Machine-learning estimates, not calculations

crystal, theory, remark, work of separation [J/m²]
YSi (001)/Nb3Si2 (100) stack, ML-predicted r²SCAN+rVV10, -, 2.52
I41/amd Zr9S2(001) on Fm-3m PbSe(100), ML-predicted r²SCAN+rVV10, this method failed a lab check: work of separation, 2.65